orthorhombic Al1 B3 O6 in Pnma, at T = 300 K / ML-r2SCAN / lattice thermal conductivity κl in the absence of isotopic disorder: 10.3 W/(m·K)
monoclinic Bi1 Br1 Hg1 O2(10-1) in P2_1/m / ML-r2SCAN+rVV10 / ionisation energy: 6.38 eV
Pd(Ge) alloy at 700 K / ML-r2SCAN / GB segregation free energy: -0.59 eV
tetragonal Au4 Li1 Pd4 in I4/mmm / ML-PBEsol / bulk elastic modulus: 164 GPa
Mn2Be2AsPI2 in Cmc21 / ML-r2SCAN+rVV10 / CBM effective mass: 1.81 m_0
monoclinic MgCl2·12H2O in P2_1/c / ML-HSE06 / predicted Eg: 6.76 eV
cubic Co4 Zn9 in I-43m / ML-r2SCAN, quasi-harmonic to first order / r2SCAN-calculated average linear thermal expansivity at room temperature: 15.9 ppm/°C
Y2MgRh2 in Immm, (011) surface / ML-r2SCAN / vacuum work function: 3.28 eV
Mo(La) alloy at 500 K / ML-r2SCAN / GB segregation free energy: -2.16 eV
rutile RuO2(100) contact on rhombohedral RhF3(01-12) / ML-r2SCAN+rVV10 with HSE06 band edges (remark: this method failed a lab check) / Schottky barrier height for electrons: 1.61 eV
La0.5Y0.5ScO3/Ba0.5Ca0.5TiO3 on PrScO3(001) / an ML model of a dielectric-dependent hybrid + spin-orbit coupling (remark: this method failed a lab check) / barrier height for holes going from La0.5Y0.5ScO3 to Ba0.5Ca0.5TiO3: -0.29 eV
tetragonal Cd6 Ga4 In4 Pb1 Pt1(116) in I4/mmm / ML-r2SCAN+rVV10 / surface energy σ: 0.68 J/m^2
monoclinic As2 Cs3 In1 in P2_1/c / ML-r2SCAN+rVV10 / CBM effective mass: 0.244 m_0
I-42m Cu2ZnSiTe4(110) on Pm-3m HfRu(110) / ML-r2SCAN+rVV10 (remark: this method failed a lab check) / ideal work of separation: 2.27 J/m^2
cubic Co1 Rh2 Se4 in Fd-3m / ML-r2SCAN / CBM effective mass: 0.73 m_0
hexagonal TaS2(0001) contact on cubic GaSb(111)A / ML-r2SCAN+rVV10 with HSE06 band edges (remark: this method failed a lab check) / Schottky barrier height for electrons: 0.57 eV